Machine-learning estimates, not calculations

At the ML-predicted HSE06 hybrid DFT level, a S_O-C_O pair in bixbyite indium oxide (remark: shallow levels aren't counted) shows a (+6/+4) thermodynamic transition level below the conduction band edge of 1.41 eV. According to surrogate HSE06 hybrid DFT, a Ti_Ga-Ga_As pair in zinc-blende gallium arsenide (remark: shallow levels aren't counted) has a (+1/0) thermodynamic transition level below the conduction band edge of 1.22 eV. According to ML-estimated HSE06 hybrid DFT, Fe on Mg's site next to Ga on Mg's site in MgO in Fm-3m (remark: shallow levels aren't counted) has a (+3/+2) thermodynamic transition level below the conduction band edge of 6.37 eV. According to surrogate HSE06 hybrid DFT, a F_i-Nb_Hf pair in monoclinic hafnium oxide (remark: shallow levels aren't counted) has a (+1/0) thermodynamic transition level below the conduction band edge of 4.79 eV. At the estimated HSE06 hybrid DFT level, an O_Ge-Cd_Ge pair in diamond-cubic germanium in Fd-3m (remark: shallow levels aren't counted) shows a (0/-1) thermodynamic transition level below the conduction band edge of 0.05 eV. At the ML-estimated HSE06 hybrid DFT level, a F_i-C_N pair in wurtzite gallium nitride (remark: shallow levels aren't counted) shows a (0/-1) thermodynamic transition level below the conduction band edge of 1.38 eV. According to estimated HSE06 hybrid DFT, a Ta_Al-Ag_Al pair in wurtzite aluminum nitride in P63mc (remark: shallow levels aren't counted) has a (0/-1) thermodynamic transition level below the conduction band edge of 1.12 eV. At the ML-HSE06 hybrid DFT level, a Si_Te-Se_Te pair in cubic zinc telluride (remark: shallow levels aren't counted) shows a (0/-2) thermodynamic transition level below the conduction band edge of 1.53 eV. According to ML-estimated HSE06 hybrid DFT, I on O's site next to S on O's site in HfZrO4 in Pc (an ordered alloy) (remark: shallow levels aren't counted) has a (-1/-2) thermodynamic transition level below the conduction band edge of 0.07 eV. At the ML-estimated HSE06 hybrid DFT level, Hf on B's site next to La on B's site in BN in F-43m (remark: shallow levels aren't counted) shows a (+2/+1) thermodynamic transition level below the conduction band edge of 5.27 eV. At the estimated HSE06 hybrid DFT level, a Li_i-Mn_Ga pair in β-gallium oxide in C2/m (remark: shallow levels aren't counted) shows a (+3/+2) thermodynamic transition level below the conduction band edge of 3.94 eV. At the ML-HSE06 hybrid DFT level, a Sn_Ti-Mg_Ti pair in anatase titanium dioxide in I41/amd (remark: shallow levels aren't counted) shows a (0/-2) thermodynamic transition level below the conduction band edge of 2.47 eV.